Crystal	Symmetry	Case	Functional	Remark	(0/-1) acceptor level above the valence band [eV]
CaInF5	C2/c	magnesium replacing indium	ML-r2SCAN with HSE06 band edges	further charges may be stable	3.22
Rb4Sb3NbO12	R3	hydrogen at an interstitial site	ML-DFT-HSE06	further charges may be stable	3.89
high-BaSi2O5	-	indium replacing silicon	ML-DFT-HSE06	further charges may be stable	1.65
Ta2O5	Pnma	tantalum vacancy	ML-r2SCAN+rVV10 with HSE06 band edges	further charges may be stable	1.64
LaCuHf2N4	Cmcm	magnesium replacing lanthanum	ML-DFT-HSE06	further charges may be stable	0.02
Sc2O2S	P6_3/mmc	nitrogen replacing sulfur	ML-r2SCAN with HSE06 band edges	further charges may be stable	1.06
Gd2Zr2O7	Fd-3m	Co on Zr's site	ML-DFT-HSE06	further charges may be stable	1.34
InSi3Ge3N9	P-1	Si vacancy	ML-DFT-HSE06	further charges may be stable	2.21